Machine-learning estimates, not calculations

Task: estimate the surrogate HSE06 result for the complex formed by Sr substituting for Hf and a Be interstitial defect in ferroelectric orthorhombic HfO2 (remark: shallow levels aren't counted).
Answer: (0/2−) charge transition level above the VBM 4.66 eV

Q: What does ML-predicted HSE06 give for interstitial Fe next to interstitial Ga in zinc-blende GaAs [F-43m] (remark: shallow levels aren't counted)?
A: The (3+/2+) charge transition level above the VBM is 0.2 eV.

Task: estimate the estimated HSE06 result for the complex formed by C substituting for O and Se substituting for O in quartz (SiO2) [P3_221] (remark: shallow levels aren't counted).
Answer: (+/0) charge transition level above the VBM 2.88 eV

Q: What does ML-predicted HSE06 give for the complex formed by Mg substituting for Si and a Be interstitial defect in 4H-SiC [P6_3mc] (remark: shallow levels aren't counted)?
A: The (+/0) charge transition level above the VBM is 0.22 eV.

Q: What does ML-predicted HSE06 give for the complex formed by Ta substituting for Sr and Y substituting for Ti in tetragonal SrTiO3 [I4/mcm] (remark: shallow levels aren't counted)?
A: The (+/0) charge transition level above the VBM is 3.13 eV.

Q: What does ML-HSE06 give for the complex formed by Lu substituting for In and a Ga vacancy defect in CuAu-type In0.5Ga0.5As (atomically ordered alloy) (remark: shallow levels aren't counted)?
A: The (−/2−) charge transition level above the VBM is 0.36 eV.

Q: What does estimated HSE06 give for the complex formed by C substituting for O and N substituting for O in β-Ga2O3 [C2/m] (remark: shallow levels aren't counted)?
A: The (+/−) charge transition level above the VBM is 3.03 eV.

Q: What does ML-predicted HSE06 give for Al on Zr's site next to Si on O's site in monoclinic ZrO2 [P21/c] (remark: shallow levels aren't counted)?
A: The (+/−) charge transition level above the VBM is 3.47 eV.

Q: What does ML-estimated HSE06 give for the complex formed by Al substituting for Ge and a Be interstitial defect in zinc-blende Si0.5Ge0.5 (atomically ordered alloy) (remark: shallow levels aren't counted)?
A: The (+/−) charge transition level above the VBM is 0.74 eV.

Task: estimate the ML-predicted HSE06 result for Cl on F's site next to La on Ca's site in CaF2 [Fm-3m] (remark: shallow levels aren't counted).
Answer: (0/−) charge transition level above the VBM 9.31 eV

Q: What does estimated HSE06 give for the complex formed by a Ni interstitial defect and a Ni interstitial defect in GaP (remark: shallow levels aren't counted)?
A: The (+/0) charge transition level above the VBM is 0.54 eV.

Task: estimate the ML-estimated HSE06 result for the complex formed by Na substituting for Al and Sr substituting for Al in AlN (remark: shallow levels aren't counted).
Answer: (+/0) charge transition level above the VBM 0.91 eV

Task: estimate the surrogate HSE06 result for the complex formed by a Cr interstitial defect and a vanadium interstitial defect in Si (remark: shallow levels aren't counted).
Answer: (2+/+) charge transition level above the VBM 0.28 eV

Q: What does estimated HSE06 give for Sn on Si's site next to a vacancy of Si in HfSiO4 [I41/amd] (remark: shallow levels aren't counted)?
A: The (0/−) charge transition level above the VBM is 2.37 eV.

Task: estimate the estimated HSE06 result for interstitial H next to interstitial N in wurtzite BeO [P63mc] (remark: shallow levels aren't counted).
Answer: (0/2−) charge transition level above the VBM 6.61 eV

Task: estimate the ML-HSE06 result for N on O's site next to Se on O's site in rutile SnO2 [P42/mnm] (remark: shallow levels aren't counted).
Answer: (0/−) charge transition level above the VBM 2.51 eV

Q: What does ML-HSE06 give for I on O's site next to P on O's site in Si2N2O [Cmc21] (remark: shallow levels aren't counted)?
A: The (2+/+) charge transition level above the VBM is 0.79 eV.

Q: What does ML-predicted HSE06 give for the complex formed by Hf substituting for Ge and Te substituting for O in alpha-quartz GeO2 [P3_121] (remark: shallow levels aren't counted)?
A: The (3+/2+) charge transition level above the VBM is 0.67 eV.

Q: What does ML-predicted HSE06 give for the complex formed by In substituting for Ga and a N vacancy defect in GaN (remark: shallow levels aren't counted)?
A: The (0/−) charge transition level above the VBM is 3.19 eV.

Q: What does ML-predicted HSE06 give for the complex formed by Ca substituting for Zn and In substituting for Zn in zinc-blende ZnS [F-43m] (remark: shallow levels aren't counted)?
A: The (+/0) charge transition level above the VBM is 3.21 eV.

Task: estimate the surrogate HSE06 result for the complex formed by S substituting for O and Sn substituting for In in bixbyite In2O3 (remark: shallow levels aren't counted).
Answer: (3+/+) charge transition level above the VBM 1.12 eV

Q: What does estimated HSE06 give for the complex formed by Ta substituting for Ce and Ti substituting for Ce in fluorite CeO2 (remark: shallow levels aren't counted)?
A: The (0/−) charge transition level above the VBM is 3.31 eV.

Q: What does ML-predicted HSE06 give for the complex formed by O on a lattice site and the C self-interstitial in C [Fd-3m] (remark: shallow levels aren't counted)?
A: The (2+/+) charge transition level above the VBM is 0.31 eV.

Q: What does ML-HSE06 give for the complex formed by I substituting for Te and Sb substituting for Cd in CdTe (remark: shallow levels aren't counted)?
A: The (2+/0) charge transition level above the VBM is 1.41 eV.

Q: What does ML-estimated HSE06 give for the complex formed by Ta substituting for Al and a Fe interstitial defect in α-Al2O3 (remark: shallow levels aren't counted)?
A: The (3+/2+) charge transition level above the VBM is 3.48 eV.

Q: What does ML-predicted HSE06 give for F on P's site next to Zn on In's site in zinc-blende InP [F-43m] (remark: shallow levels aren't counted)?
A: The (+/−) charge transition level above the VBM is 1.33 eV.

Q: What does surrogate HSE06 give for the complex formed by Mn substituting for Zr and a Li interstitial defect in ordered Hf0.5Zr0.5O2 [Pc] (atomically ordered alloy) (remark: shallow levels aren't counted)?
A: The (3+/2+) charge transition level above the VBM is 0.51 eV.

Task: estimate the estimated HSE06 result for the complex formed by Al substituting for Mo and a Mo vacancy defect in molybdenite (MoS2) [P6_3/mmc] (remark: shallow levels aren't counted).
Answer: (2−/3−) charge transition level above the VBM 0.83 eV

Q: What does estimated HSE06 give for the complex formed by Ba substituting for B and a N vacancy defect in c-BN (remark: shallow levels aren't counted)?
A: The (2+/+) charge transition level above the VBM is 1.4 eV.

Task: estimate the surrogate HSE06 result for the complex formed by F substituting for O and a Cu vacancy defect in Cu2O [Pn-3m] (remark: shallow levels aren't counted).
Answer: (0/−) charge transition level above the VBM 1.67 eV

Task: estimate the surrogate HSE06 result for the complex formed by Ag substituting for Zn and Lu substituting for Zn in ZnTe (remark: shallow levels aren't counted).
Answer: (+/0) charge transition level above the VBM 0.02 eV

Q: What does ML-HSE06 give for the complex formed by S substituting for O and a Ni interstitial defect in cubic Sc2O3 (remark: shallow levels aren't counted)?
A: The (−/2−) charge transition level above the VBM is 5.52 eV.